Estimated by a model fitted to DFT

| Formula | Theory | Remark | Interfacial work of separation [J m⁻²] |
|---|---|---|---|
| Ba$_2$PCl (0001)/CdBr$_2$ (0001) interface | surrogate r2SCAN+rVV10 | - | 0.17 |
| LaCu$_2$ (10$\bar{1}$1)/Cu$_3$Ge (001) interface | surrogate r2SCAN+rVV10 | - | 2.49 |
| AlInAs$_2$ (100) [zincblende (110)]/ZrCoBi (100) interface | surrogate r2SCAN+rVV10 | - | 1.48 |
| LaSb (100)/BiOI (001) interface | surrogate r2SCAN+rVV10 | this method failed a lab check: work of separation | 0.29 |
| P4/nmm LaCuOS(102) on F-43m CdS(110) | surrogate r2SCAN+rVV10 | - | 0.82 |
| CoSi (100)/LaSeF (10$\bar{1}$2) interface | surrogate r2SCAN+rVV10 | this method failed a lab check: work of separation | 1.12 |
| R-3c Ga2O3(0001) on R-3m Sb2Te2Se(0001) | surrogate r2SCAN+rVV10 | - | 0.41 |
| Mo$_3$Al$_2$C (100)/Pt$_5$Se$_4$ (001) interface | surrogate r2SCAN+rVV10 | - | 2.41 |